Estimated by a model fitted to DFT

ML-estimated r²SCAN+rVV10 run on Ni(111) on TaC(110) (rock salt structure) (remark: this method has passed no lab check, and failed one on pairs that react) finished: ideal work of separation = 4.65 J/m²
ML-estimated r²SCAN+rVV10 run on film of Fm-3m AcH2(111) on P-3m1 Rb2PtC2(10-10) (remark: this method failed a lab check: work of separation) finished: ideal work of separation = 0.21 J/m²
ML-estimated r²SCAN+rVV10 run on film of Pm-3m SmRh(100) on I-42m Zr3GeO8(001) (remark: this method failed a lab check: work of separation) finished: ideal work of separation = 2.96 J/m²
ML-estimated r²SCAN+rVV10 run on film of Pm-3m TbMg(110) on P4_2/nmc Nb4O5(100) finished: ideal work of separation = 2.94 J/m²
ML-estimated r²SCAN+rVV10 run on film of P6_3/mmc Er(0001) on P6_3/mmc NiAs(10-11) finished: ideal work of separation = 3.85 J/m²
ML-estimated r²SCAN+rVV10 run on NiAl(110) on Sn-terminated Ti2SnC(0001) (remark: this method has passed no lab check, and failed one on pairs that react) finished: ideal work of separation = 2.06 J/m²
ML-estimated r²SCAN+rVV10 run on film of Fm-3m Rh(111) on Fm-3m Rh2P(111) finished: ideal work of separation = 3.4 J/m²
ML-estimated r²SCAN+rVV10 run on film of Fdd2 Sr3As4(110) on Pbam PbZrO3(001) finished: ideal work of separation = 1.04 J/m²
ML-estimated r²SCAN+rVV10 run on film of Immm K2PtS2(001) on R-3m Ba2NF(10-14) finished: ideal work of separation = 0.41 J/m²
ML-estimated r²SCAN+rVV10 run on film of I4/mmm MoSi2(110) on I4/mmm OsAl2(101) (remark: this method failed a lab check: work of separation) finished: ideal work of separation = 3.19 J/m²
ML-estimated r²SCAN+rVV10 run on film of Pnma MoGe2(100) on P6_3mc BeO(10-10) (remark: this method failed a lab check: work of separation) finished: ideal work of separation = 0.48 J/m²
ML-estimated r²SCAN+rVV10 run on film of P6_222 NbSi2(0001) on P6/mmm LaZn5(10-10) finished: ideal work of separation = 2.93 J/m²
ML-estimated r²SCAN+rVV10 run on film of Pm-3m Sc3InN(110) on P2_1/c Ag2SiS3(001) (remark: this method failed a lab check: work of separation) finished: ideal work of separation = 2.05 J/m²
ML-estimated r²SCAN+rVV10 run on film of P2_13 RhSi(100) on P6/mmm SrPd5(0001) finished: ideal work of separation = 3.43 J/m²
ML-estimated r²SCAN+rVV10 run on film of Im-3 IrAs3(110) on F-43m ErNiSb(110) finished: ideal work of separation = 2.34 J/m²
ML-estimated r²SCAN+rVV10 run on P-3m1 La2O2Se(01-11) on I41/amd BaCu2O2(001) finished: ideal work of separation = 1.15 J/m²
ML-estimated r²SCAN+rVV10 run on Fm-3m SrF2(110) on Cmc21 BaZnF4(010) finished: ideal work of separation = 1.13 J/m²
ML-estimated r²SCAN+rVV10 run on P213 RuSi(110) on P-3m1 CaZn2As2(10-11) finished: ideal work of separation = 1.38 J/m²
ML-estimated r²SCAN+rVV10 run on R-3 CaPtF6(01-12) on C2/m Ga2O3(100) finished: ideal work of separation = 0.32 J/m²
ML-estimated r²SCAN+rVV10 run on Pm-3m LuPd(110) on R-3m NaScO2(10-14) (remark: this method failed a lab check: work of separation) finished: ideal work of separation = 1.29 J/m²
ML-estimated r²SCAN+rVV10 run on film of Fm-3m Au(100) on Fm-3m BaF2(111) (remark: this method failed a lab check: work of separation) finished: ideal work of separation = 0.48 J/m²
ML-estimated r²SCAN+rVV10 run on P63/mmc Be(10-11) on P-6m2 ZrTe(10-11) finished: ideal work of separation = 2.29 J/m²
ML-estimated r²SCAN+rVV10 run on film of P6_3/m Nb3S4(11-20) on Pnma PdGe(101) finished: ideal work of separation = 1.4 J/m²
ML-estimated r²SCAN+rVV10 run on I4/mmm NbPd3(112) on Pm-3m FeRh(111) finished: ideal work of separation = 3.62 J/m²